All values below are estimates from a machine-learned model of what the named method would give, not calculations or measurements. Some random noise has been added.

The short answer is that the estimated r2SCAN segregation energy (negative when the best interface site is more stable than a site inside the semiconductor) for one Mg atom in place of a host Si atom at the interface of Au5Sn on SiGe(110) (remark: an idealized interface) is -1.5 eV.
Based on estimated HSE06, the neutral binding energy (referenced to the two isolated neutral defects, positive if pairing is favoured) for the N_Se substitutional defect and an extra Au atom on the monolayer side by side in monolayer MoSe2 is estimated at about 1.7 eV.
For reference, the estimated HSE06 interstitial trapping energy (energy before capture minus energy after, neutral charge states throughout) for the Mo_i defect trapped by the P2V cluster in germanium is 3.2 eV.
Estimated r2SCAN puts the work of separation (relaxed separated slabs minus the joined interface, per unit area, with the impurity on its preferred side) for the Na(110)/Ti-ended Mn5Si3-type Ti5Si3(10-11) interface after the addition of 7.4e14 N atoms per square centimetre (remark: not checked against measurements) at 1.1 J/m2.
At the estimated r2SCAN+rVV10 level, the film-substrate work of separation (including relaxation, with the impurity remaining on the surface where it is more stable) for the In(101)/La2SiO5(-101) (X1 oxyorthosilicate structure) interface with 9.0e14 atoms/cm² of O (remark: this method failed a lab check: a work of adhesion's change between two substrates) is about 1.0 J/m².
For a system consisting of the nearest-neighbour configuration of Br substituting for O and the V_Al defect in α-Al2O3, the estimated HSE06 binding energy (neutral pair relative to its separate neutral parts, positive if bound) is 9.07 eV.
For reference, the estimated r2SCAN interfacial dopant segregation energy for Bi on the Si sublattice at the interface of Si(001) with an overlayer of TiSe (remark: an idealized interface) is -1.90 eV.
The interfacial work of separation for Pd(001)/rock salt-type CaO(001) with P at 0.38 monolayer coverage between film and substrate (remark: this method failed a lab check: a work of adhesion's change between two substrates), according to estimated r2SCAN+rVV10, is 0.8 J/m².
